Compound  Symmetry  System  Method  Remark  Result
Ge₃NiPt₁₂  P4/mmm  -  ML-r²SCAN  -  estimated E_gap 0.0 eV
amorphous Sn32S68  -  -  ML-r2SCAN+rVV10  a learned potential made the glass  ΔE_form -0.3 eV atom⁻¹
Ca₃In₂O₄  Cmcm  -  ML-HSE06  -  estimated E_gap 0.0 eV
Y₈FeSe₄S₃  R3̄m  -  ML-HSE06  -  estimated E_gap 0.0 eV
MnF₂(100) (P4₂/mnm)/Ru(101̄0) (P6₃/mmc) interface  -  -  ML-r2SCAN+rVV10  this method failed a lab check  work of separation 1.4 J/m2
SnSe2  Fdd2  (110) surface, from the bulk band edges  ML-r2SCAN+rVV10  -  ionization potential 6.2 eV
BaVSe₃  C222₁  -  ML-HSE06  -  estimated E_gap 0.4 eV
Sc₂Ni₃  Cmcm  -  ML-r²SCAN  -  plasma energy ħω_p 3.3 eV
K₄Nd₃InO₈  R3̄m  -  ML-r²SCAN  -  conduction-band effective mass 0.5 m_0
amorphous Ge-Se-Si (30 at.% Se and 28 at.% Si, balance Ge)  -  -  ML-r2SCAN+rVV10  a learned potential made the glass  gravimetric density 4.2 g/cm3
CuBS₂  Pca2₁  temperature: 300  ML-r²SCAN  -  Tr(κ_L)/3 of the isotopically pure material at room temperature (BTE, r2SCAN functional) 8 W/(m·K)
K₂Ga₂As₂O₇  P3̄m1  neutral missing gallium atom, in the gallium-rich limit  ML-r²SCAN  -  defect formation enthalpy ΔH_f 7.9 eV
Mg₅Sb₄  Cmce  -  ML-r2SCAN+rVV10  -  estimated E_gap 0.0 eV
LiY5Al2In2S14  P1  Ag on Al's site, in the growth that favours it most  ML-r2SCAN+rVV10 with HSE06 band edges  further charges may be stable  defect formation energy at mid-gap 1.2 eV
P6/mmm TaB2(10-11) on R-3m Ba2NF(0001)  -  -  ML-r2SCAN+rVV10  this method failed a lab check  work of separation 0.9 J/m2
La₂AgIn₃  Cm  -  ML-r²SCAN  -  ΔH_f -0.6 eV atom⁻¹